Source of all values: a machine-learned model estimating the named method's output, not calculations or measurements. Some random noise has been added.

Note that the surrogate r²SCAN+rVV10 interfacial work of separation (both surfaces relaxed, impurity retained by the one that binds it more strongly) for palladium(111)/silica(101) (α-cristobalite type) with 1.1e15 atoms/cm² of Zr between film and substrate (remark: this method failed a lab check: a work of adhesion's change between two substrates) is 1.4 J m⁻².
The entry for a substitutional Be atom where rhodium (fcc) meets silicon(111) (remark: an idealized interface) records the surrogate r²SCAN solute segregation energy (energy with the dopant at its preferred interface site less that with it in the semiconductor) as -2.1 eV.
For the work of separation (relaxed, with the impurity staying on whichever surface gives the lower energy) of the platinum(111)/alumina(0001) (corundum type) interface with a sheet density of 1.3e15 S atoms per cm² (remark: this method failed a lab check: a work of adhesion's change between two substrates), surrogate r²SCAN+rVV10 yields 0.7 J m⁻².
Note on the (Bi$_\text{Ge}$–Mo$_\text{i}$) defect complex in α-Ge: pairing energy (neutral pair from neutral constituents, energy cost of separating the pair) with surrogate HSE06 is 0.4 eV.
If surrogate HSE06 is used for the Co_i defect added to the dopant-decorated vacancy SV in α-Ge (remark: all defects neutral), the resulting interstitial-to-cluster binding energy is about 3.50 eV.
For Be occupying one Si site at the vanadium nitride/silicon(001) interface (remark: an idealized interface), the interface segregation energy at the surrogate r²SCAN level of theory is about -1.95 eV.
For a system consisting of the Sb_Be–V_O complex in wurtzite BeO (P63mc), the surrogate HSE06 pair binding energy (neutral defects, > 0 is attractive) is 4.0 eV.
Method: surrogate HSE06; property: binding energy (positive if they attract) (between neutral defects); structure: Zn_i-O_Si in zinc-blende SiGe (F-43m, compositionally ordered alloy); value: 3.0 eV.
Surrogate HSE06 | the Naᵢ–Bᵢ pair in diamond cubic elemental silicon | pair binding energy (positive if bound) for neutral defects | about 1.8 eV
